Output of a DFT surrogate for real and hypothetical materials

1. NaMgAlMo3O12 [P-1]: ML-HSE06 predicted E_g 5.19 eV
2. Mg5HgS6 [C2/m]: ML-DD-RSH-CAM with spin-orbit coupling predicted E_g 2.66 eV
3. SrPuThS5 [C2/c]: ML-PBE0 predicted E_g 2.65 eV
4. KSi [C2/c]: an ML model of an optimally tuned hybrid with spin-orbit coupling predicted E_g 2.38 eV
5. RbNbSeBr4 [P4/n]: ML-HSE06 predicted E_g 2.31 eV
6. TlSb2Se4Br [C2/m]: ML-HSE06 predicted E_g 1.26 eV
7. InZr2TiN5 [I-4]: ML-DD-RSH-CAM with spin-orbit coupling predicted E_g 1.88 eV
8. Pb(N3)Cl [P2_1/m]: ML-HSE06 predicted E_g 3.68 eV
9. Sr2PdTiO6 [I4/m]: ML-HSE06 predicted E_g 2.20 eV
10. KAgCuPS4 [I-4]: ML-HSE06+D3 predicted E_g 2.71 eV
11. AlSnS [R-3m]: ML-HSE06 predicted E_g 0.00 eV
12. Na7Li7Br2Cl4O4 [I4/mmm]: ML-HSE06 predicted E_g 4.95 eV